ML estimates for known or invented materials.

Q: What does ML-r²SCAN on a learned potential's paths give for vacancy-mediated O self-diffusion in BiYO3 (#33) (ion charge: -2, path: the easiest)?
A: The migration energy barrier is 0.53 eV.

Task: estimate the ML-r²SCAN on a learned potential's paths result for vacancy-mediated Mg self-diffusion in MgTiN2 (#194) (ion charge: 2, path: the easiest).
Answer: migration energy barrier 1.52 eV

Q: What does ML-HSE06 on a learned potential's paths give for vacancy-mediated Cu self-diffusion in wurtz-stannite Cu2CdSiS4 (ion charge: 1, path: the easiest)?
A: The migration energy barrier is 0.89 eV.

Q: What does ML-r²SCAN on a learned potential's paths give for Ba migration by the vacancy mechanism in Ba2CuO3 (Immm) (charge: 2, path: the easiest)?
A: The migration energy barrier is 1.47 eV.

Q: What does ML-r²SCAN+U on a learned potential's paths give for vacancy-mediated O self-diffusion in Al2Mn2O7 (#227) (ion charge: -2, path: the easiest)?
A: The migration energy barrier is 0.87 eV.

Q: What does ML-r²SCAN+U on a learned potential's paths give for vacancy-mediated Ti self-diffusion in MnTiV4O14 (#2) (ion charge: 1, path: the easiest)?
A: The migration energy barrier is 2.29 eV.

Task: estimate the ML-HSE06 on a learned potential's paths result for Ti migration by the vacancy mechanism in Ti2SnO6 (Imma) (charge: 2, path: the easiest).
Answer: migration energy barrier 1.93 eV

Task: estimate the ML-HSE06 on a learned potential's paths result for Zn interstitial migration in ZnGeN2 (zinc germanium nitride) (#74) (ion charge: 2, path: the easiest).
Answer: migration energy barrier 0.32 eV

Task: estimate the ML-r²SCAN+U on a learned potential's paths result for vacancy-mediated Ni self-diffusion in Ba2Hf3Sc2Ni6O17 (#227) (ion charge: 2, path: the easiest).
Answer: migration energy barrier 2.10 eV

Task: estimate the ML-r²SCAN on a learned potential's paths result for B migration by the interstitial mechanism in TiReB3 (Cmcm) (path: the easiest).
Answer: migration energy barrier 1.11 eV

Q: What does ML-HSE06 on a learned potential's paths give for Ag interstitial migration in Ag2AsSe3 (#14) (ion charge: 1, path: the easiest)?
A: The migration energy barrier is 0.26 eV.

Q: What does ML-r²SCAN on a learned potential's paths give for Sr interstitial migration in Sr2Sb2O7 (strontium pyroantimonate) (#74) (ion charge: 2, path: the easiest)?
A: The migration energy barrier is 1.05 eV.

Q: What does ML-HSE06 on a learned potential's paths give for vacancy-mediated Sn self-diffusion in La2SnO5 (#55) (ion charge: 2, path: the easiest)?
A: The migration energy barrier is 1.95 eV.

Q: What does ML-r²SCAN on a learned potential's paths give for Se migration by the vacancy mechanism in AlTa4Se8 (Pnna) (path: the easiest)?
A: The migration energy barrier is 1.81 eV.

Q: What does ML-r²SCAN on a learned potential's paths give for vacancy-mediated I self-diffusion in CeNiSnI (#62) (path: the easiest)?
A: The migration energy barrier is 0.99 eV.

Task: estimate the ML-HSE06 on a learned potential's paths result for Bi migration by the vacancy mechanism in BaBiRuO6 (P312) (charge: 2, path: the easiest).
Answer: migration energy barrier 1.72 eV

Q: What does ML-r²SCAN on a learned potential's paths give for Ag interstitial migration in AgGaTe (#62) (ion charge: 1, path: the easiest)?
A: The migration energy barrier is 0.13 eV.

Q: What does ML-r²SCAN on a learned potential's paths give for Ta migration by the vacancy mechanism in Ta3Se2S4 (P3m1) (path: the easiest)?
A: The migration energy barrier is 1.91 eV.

Task: estimate the ML-HSE06 on a learned potential's paths result for vacancy-mediated Ba self-diffusion in BaBiBO4 (barium bismuth oxyborate) (#11) (ion charge: 2, path: the easiest).
Answer: migration energy barrier 1.43 eV

Task: estimate the ML-r²SCAN on a learned potential's paths result for vacancy-mediated Cu self-diffusion in Cu3YS4 (#31) (ion charge: 1, path: the easiest).
Answer: migration energy barrier 0.56 eV

Q: What does ML-r²SCAN+rVV10 on a learned potential's paths give for Be migration by the vacancy mechanism in BePO2N (P21) (charge: 2, path: the easiest)?
A: The migration energy barrier is 1.71 eV.

Task: estimate the ML-r²SCAN on a learned potential's paths result for vacancy-mediated C self-diffusion in ZrC (zirconium carbide) (#63) (path: the easiest).
Answer: migration energy barrier 3.16 eV

Task: estimate the ML-r²SCAN+rVV10 on a learned potential's paths result for Ge interstitial migration in GeSb4Te7 (GST-147) (#164) (ion charge: 2, path: the easiest).
Answer: migration energy barrier 0.88 eV

Task: estimate the ML-r²SCAN on a learned potential's paths result for vacancy-mediated S self-diffusion in HfS (hafnium monosulfide) (#189) (path: the easiest).
Answer: migration energy barrier 3.31 eV

Q: What does ML-r²SCAN on a learned potential's paths give for vacancy-mediated Ir self-diffusion in Ir (iridium) (#194) (path: the easiest)?
A: The migration energy barrier is 2.24 eV.

Q: What does ML-HSE06 on a learned potential's paths give for Cu interstitial migration in Cu2CoVAu4 (#121) (ion charge: 1, path: the easiest)?
A: The migration energy barrier is 0.19 eV.

Q: What does ML-HSE06 on a learned potential's paths give for Ba migration by the interstitial mechanism in BaRuMoO6 (P21/m) (charge: 2, path: the easiest)?
A: The migration energy barrier is 1.19 eV.

Q: What does ML-r²SCAN+rVV10 on a learned potential's paths give for vacancy-mediated Te self-diffusion in Sn5TeS4 (#9) (ion charge: 2, path: the easiest)?
A: The migration energy barrier is 0.93 eV.

Task: estimate the ML-r²SCAN+rVV10 on a learned potential's paths result for Ir migration by the vacancy mechanism in IrAs2Te4 (R-3m) (charge: 2, path: the easiest).
Answer: migration energy barrier 2.24 eV

Task: estimate the ML-HSE06 on a learned potential's paths result for Cu migration by the vacancy mechanism in SrCuSbOTe2 (P21/m) (charge: 1, path: the easiest).
Answer: migration energy barrier 0.31 eV

Task: estimate the ML-HSE06 on a learned potential's paths result for O migration by the vacancy mechanism in Si3ZrO8 (P-1) (charge: -2, path: the easiest).
Answer: migration energy barrier 1.00 eV

Q: What does ML-r²SCAN on a learned potential's paths give for Ga migration by the vacancy mechanism in Ce7Ga2Te2 (Imm2) (path: the easiest)?
A: The migration energy barrier is 1.66 eV.